| compound | symmetry | system | method | remark | result |
|---|---|---|---|---|---|
| Ra₂Mn₂Te₃As₂O₇ | C2 | - | ML-HSE06 hybrid DFT | - | electronic permittivity 4.65 |
| AcRhSi3 | C2/m | (31-6) surface | ML-r2SCAN meta-GGA | - | work function 3.66 eV |
| Mg2IrB2 | C2/m | - | ML-r2SCAN meta-GGA | - | predicted band gap 0.00 eV |
| (1 1 0) CuSn₂AlSe₄ surface | Pmn2₁ | - | ML-r2SCAN meta-GGA | - | ionization potential 4.94 eV |
| amorphous C₅₇H₁₅B₂₈ (ρ = 2.814 g/cm³) | - | - | ML-r2SCAN meta-GGA | a learned potential made the glass | static dielectric constant 12.9 |
| (0001) Mg₃IrCu₂ surface | P3̄m1 | - | ML-r2SCAN meta-GGA | - | work function 3.57 eV |
| (0001) MgSi₈C₈ surface | P6̄m2 | - | ML-RPBE | - | adsorption energy of N by RPBE 0.12 eV |
| La₂Sc₃Ga₅ | Cmmm | - | ML-DFT (PBEsol) | - | formation energy -0.59 eV per atom |
| monolayer GaSe on Ir(100) | - | - | ML-r2SCAN+rVV10 with HSE06 band edges | this method failed a lab check | electron barrier 1.11 eV |
| Ir₅Ge | C2/m | - | ML-PBEsol + spin-orbit coupling | - | resistivity at 300 K 37.8 μΩ cm |
| amorphous Al63Ti26Si11 oxide | - | - | an ML model of a learned potential | - | density 3.21 g/cm³ |
| SrPb₄Se₅ | I4/m | - | ML-HSE06+D3 | - | predicted band gap 1.39 eV |
| Bi₃ZrGe₂O₁₁ | Pc | neutral O-site vacancy, under oxygen-rich conditions | ML-r2SCAN meta-GGA | - | formation energy 0.14 eV |
| Au6BGe2 | P-6 | (11-21) surface | ML-RPBE | - | adsorption energy of N by RPBE 0.28 eV |
| amorphous Al68Sb23Sr9 oxynitride with 8% N | - | - | an ML model of a learned potential | - | density 3.73 g/cm³ |
| SrS(100) (Fm3̄m)/Na₃AgO₂(110) (Ibam) heterojunction | - | - | ML-r2SCAN+rVV10 with HSE06 band edges | - | valence offset (film less substrate) -0.78 eV |
| amorphous Ge₃Se₇₁W₂₆ | - | - | ML-r2SCAN with HSE06's shift | a learned potential made the glass; this method failed a lab check | predicted Tauc gap 1.72 eV |
| NiGa32As32 | R3m | interstitial Ga, in the growth that favours it most | ML-r2SCAN+rVV10 with HSE06 band edges | further charges may be stable | formation energy with Fermi level in mid gap 2.42 eV |
| K₃SbO₄ | P2/c | - | ML-HSE06 hybrid DFT | - | electronic permittivity 2.85 |
| Li₂Ca₁₅Cu₄Ir₆ | Cm | - | ML-HSE06 hybrid DFT | - | predicted band gap 0.00 eV |
| BiIn4S8 | Cm | - | ML-r2SCAN meta-GGA | - | formation energy -0.55 eV per atom |
| MgZn₂As₂ | I4₁/acd | neutral Mg-site vacancy, under magnesium-rich conditions | ML-r2SCAN+rVV10 | - | formation energy 2.18 eV |
| Ni(111) on Ta2O5(110) (B-type pentoxide structure) | - | - | ML-r2SCAN+rVV10 with HSE06 band edges | - | electron barrier 1.87 eV |
| C₉H₁₂N₄O₂S | C2/m | - | ML-r2SCAN+rVV10 | - | predicted band gap 2.88 eV |
| Sr₂BaCu₄O₈ | Cmmm | - | ML-r2SCAN meta-GGA | - | plasma frequency 2.60 eV |
| RhBiS | P2₁/c | Bi-site vacancy | ML-HSE06 hybrid DFT | further charges may be stable | transition level above valence band (0/-1) 0.32 eV |
| ML HfSe₂ supported on Au(110) | - | - | ML-r2SCAN+rVV10 | - | unrelaxed work of separation 0.74 J/m² |
| Mg₂₇Te₁₇Se₆S₄ | F4̄3m | - | ML-r2SCAN+rVV10 | - | shear modulus 14.6 GPa |
| InP/In0.75Al0.25As on InAs(001) | - | - | ML-HSE06 + spin-orbit coupling | this method failed a lab check | hole barrier from the first layer into the second -0.19 eV |
| Fe₃ScO₆ | C2/c | - | ML-r2SCAN+U | - | bulk modulus 175 GPa |
| O-terminated PdCoO₂(0001) (delafossite structure)/Al₃Sc(111) interface | - | - | ML-r2SCAN+rVV10 | this method failed a lab check | work of separation 4.22 J/m² |
| Nb₂B₃(010) (Cmcm)/Ge₂ON₂(010) (Cmc2₁) stack | - | - | ML-r2SCAN+rVV10 with HSE06 band edges | this method failed a lab check | electron barrier 1.49 eV |